Machine-learning estimates for materials that may not exist (not first-principles results):

## Ba1 F6 Si1 [R-3m, rhombohedral]
ML-HSE06 results
estimated band gap: 10.08 eV